Learned estimates of DFT results for possibly hypothetical materials

Task: estimate the ML-r2SCAN result for C19H17N(010) (space group #4).
Answer: surface energy per unit area 0.03 J m-2

Task: estimate the ML-r2SCAN result for the (015) surface of Sc3Mg4Al (space group Immm).
Answer: surface energy per unit area 1.15 J m-2

Task: estimate the ML-r2SCAN result for the (001) facet of titanium dioxide (TiO2) (space group #12).
Answer: surface energy per unit area 0.76 J m-2

Task: estimate the ML-r2SCAN result for HfAl12As6(110) (space group #12).
Answer: surface energy per unit area 0.57 J m-2

Task: estimate the ML-r2SCAN result for As4NdIr3O12(11-1) (space group #12).
Answer: surface energy per unit area 0.65 J m-2

Q: What does ML-LDA give for Pt3Rh2IrIn3(10-10) (space group #174)?
A: The surface energy per unit area is 1.69 J m-2.

Q: What does ML-r2SCAN+rVV10 give for Pu3In6Ge8Te12S8(010) (space group #66)?
A: The surface energy per unit area is 0.35 J m-2.

Q: What does ML-r2SCAN+rVV10 give for Ni2CoS6(0001) (space group #147)?
A: The surface energy per unit area is 0.66 J m-2.

Task: estimate the ML-r2SCAN result for the (010) facet of boron oxyfluoride (BOF) (space group #31).
Answer: surface energy per unit area 0.13 J m-2

Q: What does ML-r2SCAN give for KLaO2(01-12) (space group #166)?
A: The surface energy per unit area is 0.60 J m-2.

Q: What does ML-LDA give for Sc7Ti4N12(10-10) (space group #186)?
A: The surface energy per unit area is 1.92 J m-2.

Q: What does ML-r2SCAN give for the (001) surface of AcRh2P2 (space group I4/mmm)?
A: The surface energy per unit area is 1.01 J m-2.